# Estimates from a network trained on simulations for materials that may not exist (not calculations)

formula	space group	case	theory	remark	result
ML PdSe2/Ag (111)	-	-	ML-r2SCAN+rVV10 with HSE06 band edges	this method failed a lab check	n-type SBH 0.72 eV
interface between Sc3In and Si (110)	-	-	ML-r²SCAN	-	interfacial energy -0.71 J/m²
amorphous Si39Ta30Al17Sc14 oxide	-	-	ML-r²SCAN	a learned potential made the glass	formation energy per atom (ΔEf) -3.05 eV/atom
Cs3VCl7	P4/mbm	-	ML-r2SCAN+U+rVV10	-	mh* 5.0 mₑ
Fm-3m NaF (100) contacted by Pm-3m Ni3Si (110)	-	-	ML-r2SCAN+rVV10 with HSE06 band edges	this method failed a lab check	n-type SBH 2.79 eV
V3B2 on GaAs(001)	-	-	ML-r2SCAN with HSE06 band edges	this method failed a lab check	n-type SBH 0.59 eV
P63/mmc La(0001) on Cmc21 K2S3(010), fit 3	-	-	ML-r2SCAN+rVV10 with HSE06 band edges	this method failed a lab check	n-type SBH 0.48 eV
Ta2AlC	R-3m, no. 166	Al–Ta antisite pair, charge: 0	ML-r²SCAN	-	total energy change on exchanging the positions of two nearby atoms 2.20 eV
FeAl2(101) slab	I4/mmm, no. 139	-	ML-r²SCAN	-	work function Φ 4.23 eV
KIrS2	R-3m, no. 166	V_S defect	ML-HSE	further charges may be stable	acceptor ionization energy (-1/0) 1.69 eV
Sr2MgAsSb	Cmc21, no. 36	-	ML-r2SCAN+rVV10	-	conduction-band effective mass 0.35 mₑ
Ba2MgZrP2Ru2	I4mm, no. 107	-	ML-r2SCAN+rVV10	-	estimated electronic band gap 0.00 eV
Ba6PtRu2O12Cl2	P-3m1, no. 164	-	ML-r²SCAN	-	compression modulus 58 GPa
I222 Ag2BaSnSe4 (010) deposited on Fd-3m C (110), fit 4	-	-	ML-r2SCAN+rVV10	this method failed a lab check	ideal work of separation 1.38 J/m²
amorphous Zn57As27W16 oxide	-	-	ML-r2SCAN+rVV10	a learned potential made the glass	mass density ρm 5.49 g cm⁻³
In5Bi6(103) slab	Immm, no. 71	-	ML-RPBE	-	O adsorption energy (RPBE) 0.66 eV
CsIrO3	R-3, no. 148	-	ML-r²SCAN	-	high-frequency dielectric constant ε∞ (r2SCAN) 8.5
Ti3Nb17Ga3W	P6mm, no. 183	-	ML-r²SCAN	-	estimated electronic band gap 0.00 eV
USb2As4Se2S2	P-6m2, no. 187	-	ML-r²SCAN	-	Drude plasma frequency 1.03 eV
Li8Te2O9	P-1, no. 2	-	ML-HSE	-	estimated electronic band gap 4.05 eV
MgFeAl2(041) slab	Cmcm, no. 63	-	ML-r²SCAN	-	surface energy γ 1.27 J/m²
TaBiSe4	C2/m, no. 12	-	ML-r2SCAN+rVV10	-	Drude plasma frequency 0.70 eV
Bi (0001)/MgTiO3 (0001) interface	-	-	ML-r2SCAN+rVV10	this method failed a lab check	ideal work of separation 0.39 J/m²
RaSi7N10	P-1, no. 2	-	ML-r²SCAN	-	heat of formation -1.31 eV/atom